{"compound": "amorphous lanthanum aluminum titanium oxide (Al/(La+Al+Ti) = 0.22, Ti/(La+Al+Ti) = 0.2)", "method": "ML-r²SCAN+rVV10", "remark": "a learned potential made the glass", "density [g/cm³]": 5.33}
{"compound": "amorphous Co-Nb (34 at.% Nb, balance Co)", "method": "ML-r2SCAN", "remark": "a learned potential made the glass", "density [g/cm³]": 8.88}